Surrogate-model predictions

vanadium (110)/nickel monosilicide (011) was studied in ML-predicted r²SCAN+rVV10 (remark: this method has passed no lab check, and failed one on pairs that react), where its interfacial work of separation equals 4.41 J/m^2. Within ML-predicted r²SCAN+rVV10, a barium orthostannate (001) [I4/mmm]/lithium sulfide (111) [Fm-3m] stack is found to have an interfacial work of separation of 0.67 J/m^2. Within ML-predicted r²SCAN+rVV10, a tantalum triselenide (001) [P2₁/m]/Ta₃Al₂C (110) [P4₁32] stack is found to have an interfacial work of separation of 2.07 J/m^2. a tantalum triselenide (001) [P2₁/m]/hafnium tritelluride (001) [P2₁/m] stack was studied in ML-predicted r²SCAN+rVV10, where its interfacial work of separation equals 0.3 J/m^2. an indium germanate (111) [C2/m]/barium ditelluride (100) [I4/mcm] stack was studied in ML-predicted r²SCAN+rVV10, where its interfacial work of separation equals 0.76 J/m^2. P42/nmc ZrO2(100) on F-43m HoNiSb(110) was studied in ML-predicted r²SCAN+rVV10, where its interfacial work of separation equals 1.66 J/m^2. P63/mmc Ti3Al(10-10) on Pm-3m MgPd(111) was studied in ML-predicted r²SCAN+rVV10, where its interfacial work of separation equals 3.3 J/m^2. Within ML-predicted r²SCAN+rVV10, a copper disulfide (110) [Pa-3]/bismuth indate (100) [Pna2₁] stack (remark: this method failed a lab check: work of separation) is found to have an interfacial work of separation of 0.99 J/m^2. Within ML-predicted r²SCAN+rVV10, Fd-3m YPt2(110) on Fm-3m ScB12(110) is found to have an interfacial work of separation of 4.04 J/m^2. Cmce Ga(001) on P4/nmm NdSF(001) was studied in ML-predicted r²SCAN+rVV10 (remark: this method failed a lab check: work of separation), where its interfacial work of separation equals 0.73 J/m^2. an YNi₂ (111) [Fd-3m]/calcium iodide (0001) [P-3m1] stack was studied in ML-predicted r²SCAN+rVV10 (remark: this method failed a lab check: work of separation), where its interfacial work of separation equals 0.48 J/m^2. a Sc₅Si₃ (0001) [P6₃/mcm]/Ti₅Al₂C₃ (0001) [R-3m] stack was studied in ML-predicted r²SCAN+rVV10, where its interfacial work of separation equals 3.51 J/m^2.